Values estimated by a neural network for possibly hypothetical materials (not first-principles results)

Q: What does ML-HSE06 give for a Mg monovacancy in Nb$_{2}$MgCu$_{2}$O$_{8}$ (space group #12) (remark: further charges may be stable)?
A: The (0/-) level relative to the valence band maximum is 0.9 eV.

Q: What does ML-HSE06 give for Ti on As's site in SrGa2As2 (space group P2/m) (remark: further charges may be stable)?
A: The (0/-) level relative to the valence band maximum is 0.3 eV.

Task: estimate the ML-HSE06 result for a substitutional Li impurity at the Mg site in HgMg$_{2}$Te$_{3}$ (space group #9) (remark: further charges may be stable).
Answer: (0/-) level relative to the valence band maximum 0.2 eV

Task: estimate the ML-DD-RSH-CAM result for antisite Ti on the Si sublattice in Si$_{3}$TiO$_{8}$ (space group #121) (remark: further charges may be stable).
Answer: (0/-) level relative to the valence band maximum 6.5 eV

Task: estimate the ML-DD-RSH-CAM result for S vacancy in Y3ScS6 (space group R-3) (remark: further charges may be stable).
Answer: (0/-) level relative to the valence band maximum 3.8 eV

Task: estimate the ML-HSE06 result for Li on Mg's site in MgRh2O4 (space group P21/c) (remark: further charges may be stable).
Answer: (0/-) level relative to the valence band maximum 0.4 eV

Q: What does ML-HSE06 give for antisite Cd on the S sublattice in ordered Mg$_{0.75}$Cd$_{0.25}$S (space group #215) (remark: further charges may be stable)?
A: The (0/-) level relative to the valence band maximum is 3.7 eV.

Q: What does ML-DD-RSH-CAM give for a substitutional P impurity at the S site in CdAg$_{2}$SiS$_{4}$ (space group #31) (remark: further charges may be stable)?
A: The (0/-) level relative to the valence band maximum is 1.3 eV.